Estimates from a network trained on simulations for real and hypothetical materials (not first-principles results):

Calculations on a (110)-oriented surface of barium aluminum tantalate (Ba2AlTaO6) [Fm-3m] with ML-DFT (r2SCAN) yield a VBM depth below vacuum of 6.00 eV.
With ML-DFT (r2SCAN), we obtain for CsIn(GeO3)BrCl [P21/c] a B_0 of 24.5 GPa.
Calculations on the MgBr2(0001)/CuGaS2(110) heterojunction, lattice match 2 with ML-r2SCAN+rVV10 with HSE06 band edges yield a valence band offset ΔE_v (positive if lower in CuGaS2) of -1.91 eV.
Calculations on Al0.9375Ga0.0625As/Zn0.3125Cd0.6875S on ZnSe(110) with ML-HSE06 + spin-orbit coupling (remark: this method failed a lab check) yield a conduction band offset ΔE_c (positive if lower in Al0.9375Ga0.0625As) of -0.67 eV.
Calculations on a N-on-O substitution in RaBaO4 [P21/m] with ML-r2SCAN with HSE06 band edges (remark: further charges may be stable) yield a transition level ε(+/0) measured from the VBM of 1.26 eV.
Calculations on melt-quenched amorphous Si0.145B0.742C0.113:H (38 at.% H, density 1.583 g/cm³) with ML-r2SCAN+rVV10 (remark: a learned potential made the glass) yield an energy of formation of 0.08 eV atom⁻¹.
With ML-DFT (r2SCAN), we obtain for the (102) Mg4KAs3 surface [P4/mmm] a VBM depth below vacuum of 3.85 eV.
Calculations on melt-quenched amorphous Ge–S (8 at.% Ge and 92 at.% S) with ML-DFT (r2SCAN) (remark: a learned potential made the glass) yield a static dielectric constant of 4.78.
Calculations on the Cr(110)–Mg2SiO4(100) (olivine structure) interface with ML-r2SCAN+rVV10 with HSE06 band edges yield an E_c − E_F at the interface of 2.74 eV.
With ML-DFT (r2SCAN), we obtain for the NiSb/Ge(110) contact an interfacial energy per unit area (γ_int) of 0.73 J m-2.
With ML-hybrid DFT (HSE06), we obtain for Rb2YZr2Sb3Te3Pt4 [P-1] an estimated band gap of 0.63 eV.
Calculations on the (110) surface of ZnCoGeO4 [P4122] (from the bulk band edges) with ML-hybrid DFT (HSE06) yield a VBM depth below vacuum of 6.65 eV.
With ML-r2SCAN+U and HSE06, we obtain for GaRhF6 [R-3] an ε_∞ of 2.69.
Calculations on germanium dichloride (GeCl2) [C2/c] with ML-r2SCAN+rVV10 yield an effective mass of electrons of 0.64 m0.
Calculations on Sr5Al5Ag [P-6m2] with ML-DFT (r2SCAN) yield a G of 20.6 GPa.
Calculations on a (10-14)-oriented surface of potassium lanthanum sulfide (KLaS2) [R-3m] with ML-r2SCAN+rVV10 yield a VBM depth below vacuum of 4.96 eV.
With an ML model of a dielectric-dependent hybrid + spin-orbit coupling, we obtain for the β-Al0.75In0.5Ga0.75O3/β-Al0.25In0.25Ga1.5O3 heterojunction grown on β-Al0.75Ga1.25O3(001) (remark: this method failed a lab check) a valence band offset ΔE_v (positive if lower in β-Al0.25In0.25Ga1.5O3) of 0.12 eV.
With ML-DFT (r2SCAN), we obtain for Na and Pd on each other's sites in Na4Pd2P4H [P4/mnc] (charge: 0) an energy cost of swapping two nearby atoms of 1.62 eV.
Calculations on the (001) surface of Al4Ag5Cd [P4/mmm] with ML-DFT (r2SCAN) yield a work function φ of 4.01 eV.
Calculations on Co4Y3B4C3 [Imm2] with ML-DFT (r2SCAN) (remark: without LO-TO splitting) yield a highest optical phonon frequency at Γ of 1268 cm^-1.
Calculations on Na2SrO4 [I-42d] with ML-DFT (r2SCAN) yield a r2SCAN-BTE orientationally averaged lattice thermal conductivity at 300 K in the isotopically pure limit of 2.19 W/m-K.
Calculations on Au(100)/AlN(11-20) with ML-r2SCAN+rVV10 (remark: this method failed a lab check) yield an interfacial work of separation of 1.47 J m-2.
Calculations on the (10-10) TaPbS2 surface [P-6m2] with ML-RPBE yield an energy of hydrogen adsorption with the revised Perdew–Burke–Ernzerhof (RPBE) functional of -0.38 eV.
With ML-DFT (r2SCAN), we obtain for Th2CaBaS6 [Ibca] an effective hole mass of 2.08 m0.
With ML-DFT (r2SCAN), we obtain for amorphous HfSiO4 with a crystalline PtZn overlayer, interfacial oxygen 4.5 nm⁻² (remark: a learned potential made the glass; this method failed a lab check) a Φ_m,eff of 5.62 eV.
Calculations on PaSbO5 [C2] with ML-hybrid DFT (HSE06) yield an enthalpy of formation of -2.50 eV atom⁻¹.
With ML-DFT (r2SCAN), we obtain for Pt5Co2Cr [C2/m] an estimated band gap of 0.00 eV.
With ML-DFT (r2SCAN), we obtain for the (01-18) surface of Ac4Pd3Cu [R-3m] a work function φ of 2.71 eV.
Calculations on tetragonal YSi2(001) deposited on BP(110) with ML-r2SCAN+rVV10 with HSE06 band edges (remark: this method failed a lab check) yield an E_c − E_F at the interface of 1.22 eV.
With ML-r2SCAN+rVV10, we obtain for the (110) C6H8N4O surface [P21/c] a VBM depth below vacuum of 5.73 eV.
With an ML model of a dielectric-dependent hybrid + spin-orbit coupling, we obtain for the PbZrO3/LaSc0.5Ga0.5O3 heterojunction grown on K0.5Na0.5TaO3(001) (remark: this method failed a lab check) a conduction band offset ΔE_c (positive if lower in PbZrO3) of 2.62 eV.
Calculations on In3BiSe6 [P3121] with ML-r2SCAN+rVV10, quasi-harmonic to first order yield a mean linear thermal expansion coefficient at 300 K from r2SCAN of 12.0 10⁻⁶/K.